Estimates, from a fitted model

ML-estimated T_m [kelvins]
intermetallic TlGa$_2$ 424
cesium selenide 919
NaZr2LuO6 2346
magnesium titanium fluoride (Mg$_3$Ti$_2$F$_{14}$) 1189
intermetallic CdGa 387
Fe0.3Sb1.7O4 1346
Si$_2$Ru 1839
intermetallic Fe$_{3.19}$Sn$_{0.81}$ 1402
Ni6Si3Co 1424
strontium bismuth antimonide (Sr$_2$BiSb) 1371
intermetallic TiGa$_2$ 1449
Sn$_2$H$_2$Se$_3$ (R$\bar{3}$, No. 148) 545
cerium antimonide (CeSb$_3$) 1489
SbTl$_2$TeCl$_9$ 547
MgAl$_3$As$_2$F$_{21}$ 654
vanadium fluoride (VF) 1507